Compound  Functional  Remark  Formation energy per atom [eV atom⁻¹]
amorphous In0.82Zn0.09Sn0.09O1.5  ML-r²SCAN+rVV10  a learned potential made the glass  -1.76